Formula, Symmetry, Method, Result
GaTaWZr, P4mm, ML-DFT-r2SCAN, bulk modulus B0 171 GPa
SSeTh, Pnma, ML-DFT-r2SCAN, ΔHf -2.21 eV per atom